B2PSb (P-4m2), interstitial B diffusion, ion charge: 3, path: the easiest by ML-r²SCAN+rVV10 on a learned potential's paths → migration barrier 0.61 eV
GaNTi2 (P63/mmc), vacancy-mediated Ti self-diffusion, path: the easiest by ML-r²SCAN on a learned potential's paths → migration barrier 3.13 eV
Lu2O4Ra (Cmcm), interstitial O diffusion, ion charge: -2, path: the easiest by ML-HSE06 on a learned potential's paths → migration barrier 0.43 eV
B3Fe10Zr (Fm-3m), interstitial B diffusion, path: the easiest by ML-r²SCAN on a learned potential's paths → migration barrier 1.27 eV